B₄BiGa₃O₁₂ (I4/mmm, #139)
functional: ML-r²SCAN
bulk modulus: 194 GPa

As₅Ga₉Si₂Te₉ (P1, #1)
functional: ML-r2SCAN+rVV10
effective mass of a hole (m*_h): 0.69 m0